Estimates from a network trained on simulations:

- Nb(110) on K-ended KMgF3(001) (cubic perovskite structure): ML-r2SCAN+rVV10 (remark: this method failed a lab check) interface separation energy 0.32 J/m^2
- rhombohedral CaIn2Se4 (#166): ML-HSE06 estimated E_gap 1.02 eV
- amorphous Y55Si33Zr12 oxide: ML-r2SCAN+rVV10 (remark: a learned potential made the glass) gravimetric density 4.43 g/cm3
- Au(001) on Zr-ended CaZrO3(010) (orthorhombic perovskite structure): ML-r2SCAN+rVV10 with HSE06 band edges n-type Schottky barrier 2.83 eV